1. BaTm₂NiO₅ [Pnma]: ML-HSE06 enthalpy of formation -3.0 eV per atom
2. amorphous SiAlON (29 at.% Si, 9.7 at.% Al, 39.3 at.% O and 22.1 at.% N): ML-r2SCAN with HSE06's shift (remark: a learned potential made the glass; this method failed a lab check) estimated E_Tauc 5.5 eV
3. MnB₂ [P6/mmm], neutral Mn vacancy, under manganese-rich conditions: ML-r2SCAN E_form 1.6 eV
4. orthorhombic RuB₂(100) on a rhombohedral GaGeTe(0001) substrate, lattice match 2: ML-r2SCAN+rVV10 with HSE06 band edges (remark: this method failed a lab check) n-SBH 0.3 eV
5. Mo₃La on Al₂O₃: ML-r2SCAN (remark: a learned potential made the glass; this method failed a lab check) effective work function (EWF) 3.4 eV
6. Cs2K(CO3)2 [C2/m]: ML-r2SCAN K0 26 GPa
7. SrNb2O6 [Pbam]: ML-r2SCAN (remark: without LO-TO splitting) maximum zone-center phonon frequency (no LO-TO splitting) 872 cm⁻¹
8. Re(0001)–Ni₂B(112) interface: ML-r2SCAN+rVV10 (remark: this method failed a lab check) reversible work per unit area to separate the interface into two free surfaces 4.8 J m-2
9. amorphous zirconium hafnium lutetium titanium oxide (Zr₀.₅₅Hf₀.₂₇Lu₀.₁Ti₀.₀₈O₁.₉₅): ML-r2SCAN+rVV10 (remark: a learned potential made the glass) Young's modulus 138 GPa
10. MgCd₂Te₃ [Cmc2₁], (110)-oriented surface: ML-r2SCAN+rVV10 ionization energy 5.9 eV
11. SrSn₂O₅ [P2₁2₁2₁], substitutional Cl impurity at the O site: ML-HSE06 (remark: further charges may be stable) charge-state transition level (+1/0) referenced to the VBM 3.5 eV
12. CeZn2Pt2PbF15 [P-1]: ML-HSE06 estimated band gap 2.9 eV
13. VRhPdCu [P4mm], (111) surface: ML-r2SCAN work function Φ 4.6 eV
14. amorphous Se-Sb-S (37 at.% Sb and 9 at.% S, balance Se): ML-r2SCAN+rVV10 (remark: a learned potential made the glass) Young's modulus 20 GPa
15. Mn₅Ge₂ [Ibam], Ge–Mn exchange defect, charge: 0: ML-r2SCAN defect formation energy E_form of a closely spaced antisite pair 1.7 eV
16. ordered AgAlSe₀.₅S₁.₅ [C2], Al vacancy: ML-r2SCAN with HSE06 band edges (remark: further charges may be stable) charge-state transition level (0/-1) referenced to the VBM 1.1 eV
17. Ca2Pd6In3 [P-62m]: ML-r2SCAN estimated band gap 0.0 eV
18. Y5Hf2 [C2/c], (30-1) surface: ML-r2SCAN surface energy 1.2 J m-2
19. Sr₆Sn₂Hg₃Te₃I₁₄Br₂ [Cm]: ML-r2SCAN+rVV10 estimated band gap 1.5 eV
20. SrMgZn₂Ir [I-4m2]: ML-r2SCAN estimated band gap 0.0 eV
21. cubic K₂SiF₆(110) with a cubic SrO(100) overlayer: ML-r2SCAN+rVV10 with HSE06 band edges valence band lineup (SrO measured from K₂SiF₆) 5.4 eV
22. SrHf7CoO16 [C2/c], (111) surface: ML-BEEF-vdW, on RPBE's structures ΔE_ads of F* (DFT, BEEF-vdW) -0.3 eV
23. BaGeTeO₆ [P-6c2], substitutional F impurity at the O site, at the defect's most favorable μ limit: ML-r2SCAN with HSE06 band edges (remark: further charges may be stable) defect formation energy E^f for a mid-gap Fermi level 0.5 eV
24. monolayer ZrS₃/Au(100) interface: ML-r2SCAN+rVV10 with HSE06 band edges (remark: this method failed a lab check) n-SBH 0.2 eV